Predictions of a model fitted to DFT for possibly hypothetical materials.

1. interface of Ba0.5Pb0.5Zr0.5Ge0.5O3 with LaScO3 (substrate: Sr0.5Pb0.5TiO3(001)): an ML model of a dielectric-dependent hybrid + SOC (remark: this method failed a lab check) valence band lineup (Ba0.5Pb0.5Zr0.5Ge0.5O3 measured from LaScO3) 0.41 eV
2. interface of β-Al0.5In0.25Ga1.25O3 with β-AlGa0.5In0.5O3 (substrate: β-Al0.75Ga1.25O3(−201)): an ML model of a dielectric-dependent hybrid + SOC (remark: this method failed a lab check) valence band lineup (β-Al0.5In0.25Ga1.25O3 measured from β-AlIn0.5Ga0.5O3) -0.09 eV
3. interface of La0.5Y0.5Al0.5In0.5O3 with Ba0.5Pb0.5Zr0.5Sn0.5O3 (substrate: LaIn0.5Lu0.5O3(001)): an ML model of a dielectric-dependent hybrid + SOC (remark: this method failed a lab check) valence band lineup (La0.5Y0.5Al0.5In0.5O3 measured from Ba0.5Pb0.5Zr0.5Sn0.5O3) -0.24 eV
4. interface of BaSnO3 with LaScO3 (substrate: PrScO3(001)): an ML model of a dielectric-dependent hybrid + SOC (remark: this method failed a lab check) valence band lineup (BaSnO3 measured from LaScO3) -0.64 eV
5. Sr0.5Pb0.5HfO3/Ba0.5Sr0.5Sn0.75Ge0.25O3 on YInO3(001): an ML model of a dielectric-dependent hybrid + SOC (remark: this method failed a lab check) valence band lineup (Sr0.5Pb0.5HfO3 measured from Ba0.5Sr0.5Sn0.75Ge0.25O3) 1.24 eV
6. interface of SrTi0.75Sn0.25O3 with Ba0.5Ca0.5Sn0.75Ti0.25O3 (substrate: SrHf0.75Ti0.25O3(001)): an ML model of a dielectric-dependent hybrid + SOC (remark: this method failed a lab check) valence band lineup (SrSn0.25Ti0.75O3 measured from Ba0.5Ca0.5Sn0.75Ti0.25O3) 0.55 eV
7. interface of Pb0.5Sr0.5HfO3 with LaY0.5Al0.5O3 (substrate: LaSc0.25In0.75O3(001)): an ML model of a dielectric-dependent hybrid + SOC (remark: this method failed a lab check) valence band lineup (Sr0.5Pb0.5HfO3 measured from LaAl0.5Y0.5O3) 0.62 eV
8. interface of β-Al0.75In0.5Ga0.75O3 with β-Ga2O3 (substrate: β-AlGaO3(−201)): an ML model of a dielectric-dependent hybrid + SOC (remark: this method failed a lab check) valence band lineup (β-Al0.75In0.5Ga0.75O3 measured from β-Ga2O3) 0.36 eV
9. interface of PbTiO3 with Ca0.5Ba0.5TiO3 (substrate: CaZr0.25Hf0.75O3(001)): an ML model of a dielectric-dependent hybrid + SOC (remark: this method failed a lab check) valence band lineup (PbTiO3 measured from Ba0.5Ca0.5TiO3) 0.91 eV
10. interface of PbHfO3 with SrSn0.75Zr0.25O3 (substrate: LaInO3(001)): an ML model of a dielectric-dependent hybrid + SOC (remark: this method failed a lab check) valence band lineup (PbHfO3 measured from SrZr0.25Sn0.75O3) 1.29 eV
11. interface of Pb0.5Sr0.5TiO3 with KNb0.25Ta0.75O3 (substrate: CaZrO3(001)): an ML model of a dielectric-dependent hybrid + SOC (remark: this method failed a lab check) valence band lineup (Sr0.5Pb0.5TiO3 measured from KTa0.75Nb0.25O3) 0.97 eV
12. interface of β-Ga1.75In0.25O3 with β-AlGaO3 (substrate: β-Al1.5Ga0.5O3(−201)): an ML model of a dielectric-dependent hybrid + SOC (remark: this method failed a lab check) valence band lineup (β-In0.25Ga1.75O3 measured from β-AlGaO3) 0.41 eV
13. interface of Ba0.5Sr0.5Hf0.25Sn0.75O3 with BaSnO3 (substrate: LaScO3(001)): an ML model of a dielectric-dependent hybrid + SOC (remark: this method failed a lab check) valence band lineup (Ba0.5Sr0.5Hf0.25Sn0.75O3 measured from BaSnO3) -0.02 eV
14. interface of β-Ga1.25Al0.75O3 with β-Ga0.5Al1.5O3 (substrate: β-AlGaO3(010)): an ML model of a dielectric-dependent hybrid + SOC (remark: this method failed a lab check) valence band lineup (β-Al0.75Ga1.25O3 measured from β-Al1.5Ga0.5O3) 0.16 eV
15. interface of BaGe0.25Hf0.75O3 with BaTi0.75Sn0.25O3 (substrate: SrZr0.25Hf0.75O3(001)): an ML model of a dielectric-dependent hybrid + SOC (remark: this method failed a lab check) valence band lineup (BaHf0.75Ge0.25O3 measured from BaSn0.25Ti0.75O3) -0.42 eV
16. β-AlGaO3/β-AlIn0.5Ga0.5O3 on β-Al0.5In0.5GaO3(−201): an ML model of a dielectric-dependent hybrid + SOC (remark: this method failed a lab check) valence band lineup (β-AlGaO3 measured from β-AlIn0.5Ga0.5O3) -0.24 eV